Wherever a method is named below, the value is a machine-learned estimate of what it would give, not a calculation or measurement. Some random noise has been added.

ML-estimated hybrid DFT (HSE06) puts the incremental binding energy (separate cluster and interstitial minus the combined complex, all neutral) for diamond cubic silicon containing interstitial chromium attached to a vacancy with one Mg on neighbouring lattice sites at 2.4 eV.
For a system consisting of the Ni_i defect added to a single Zn4V defect in diamond-cubic Ge (Fd-3m, cubic), the ML-estimated hybrid DFT (HSE06) attachment energy (one extra neutral interstitial joining a neutral cluster, positive if bound) is about 1.4 eV.
For substitutional chromium on the Mo site directly beside the tungsten-on-Mo substitution in ML MoS$_2$, the ML-estimated hybrid DFT (HSE06) complex binding energy (sum of the two neutral formation energies minus that of the neutral pair) is 1.2 eV.
Modelling a layer of Y (0001) on a substrate of MgO (001) with 14.2 atoms of nitrogen per square nanometre sandwiched between them (remark: not checked against measurements) with ML-estimated DFT (r2SCAN), one finds that the relaxed separation work (lower of the values for leaving the impurity on the film or on the substrate) is 0.0 J m⁻².
Note on a pair made of arsenic-site chlorine and arsenic-site phosphorus in zinc blende boron arsenide: complex binding energy (neutral defects, positive means attraction) with ML-estimated hybrid DFT (HSE06) is 1.0 eV.
ML-estimated hybrid DFT (HSE06) predicts the Eb (neutral defects, positive if bound) for the (Ti_i–Sr_Al) defect complex in theta-Al2O3 to be 6.6 eV.
Density functional theory with ML-estimated hybrid DFT (HSE06) puts the pairing energy for neutral pair from neutral constituents (isolated defects minus complex) for the niobium–barium complex (Nb_W–Ba_W) in 2H-tungsten disulfide (No. 194) at 0.4 eV.
With ML-estimated hybrid DFT (HSE06), the binding energy of the complex (positive = bound) for neutral pair from neutral constituents for a substitutional Fe impurity at the Si site complexed with a substitutional S impurity at the Ge site (Fe_Si–S_Ge) in zinc-blende Si0.5Ge0.5 (an ordered alloy) is 2.1 eV.
For the Pt–W complex (Ptᵢ–Wᵢ) in zinc-blende Si₀.₅Ge₀.₅ (F-43m, long-range-ordered alloy), the pair binding energy (neutral pair from neutral constituents, positive means attraction) at the ML-estimated hybrid DFT (HSE06) level of theory is 0.96 eV.
Entry for H on O's site next to Zn on Hf's site in HfZrO4 (Pc, an ordered alloy): ML-estimated hybrid DFT (HSE06) pairing energy (energy released on pairing) for neutral pair from neutral constituents = 1.6 eV.
As for CuZn (110) bonded to Ni$_2$Si (210) with a sheet density of 4.0e14 fluorine atoms per cm² in between (remark: not checked against measurements), the relaxed adhesion energy (work per area to split the interface, minimized over which surface keeps the impurity) with ML-estimated DFT (r2SCAN) comes out at about 1.32 J m⁻².
Evaluating the work of adhesion (energy per area to part the interface into relaxed surfaces, leaving the impurity where the energy is lower) for Sc (0001) in contact with Si$_2$N$_2$O (110) across an interface containing an amount of oxygen equivalent to 0.90 ML (remark: this method failed its lab check) with ML-estimated r2SCAN+rVV10 gives 2.3 J m⁻².
ML-estimated hybrid DFT (HSE06) puts the E_bind (energy cost of separating the pair) for neutral pair from neutral constituents for the B_Ga–Te_As pair in GaAs at about 0.6 eV.
With the ML-estimated hybrid DFT (HSE06) functional, the binding energy for neutral defects (positive if bound) for the Zn vacancy paired with Mn substituting for Zn in zinc monoxide works out to 3.2 eV.
